# Properties predicted by machine learning for known or invented materials

* amorphous Ge₄₅Se₃₅Sb₂₀: ML-r2SCAN+rVV10 (remark: a learned potential made the glass) ρ 5.16 g/cm³
* amorphous Bi50Ti38Y12 oxide: ML-r2SCAN+rVV10 (remark: a learned potential made the glass) ρ 6.86 g/cm³
* amorphous GeO₂-Al₂O₃ (molar ratio 71.8:28.2): ML-r2SCAN+rVV10 (remark: a learned potential made the glass) ρ 3.79 g/cm³
* amorphous La₂O₃-SiO₂-GeO₂ (molar ratio 56.2:35.9:7.8): ML-r2SCAN+rVV10 (remark: a learned potential made the glass) ρ 5.56 g/cm³
* amorphous Se₆₉Li₂₇Sb₄: ML-r2SCAN+rVV10 (remark: a learned potential made the glass) ρ 4.31 g/cm³
* amorphous Bi79Nb21 oxide: ML-r2SCAN+rVV10 (remark: a learned potential made the glass) ρ 7.71 g/cm³
* amorphous Ta₆₉Si₂₀As₁₁: ML-r2SCAN+rVV10 (remark: a learned potential made the glass) ρ 13.56 g/cm³
* amorphous Ta₂O₅-SrO-PbO (molar ratio 27.4:43.3:29.3): ML-r2SCAN+rVV10 (remark: a learned potential made the glass) ρ 7.10 g/cm³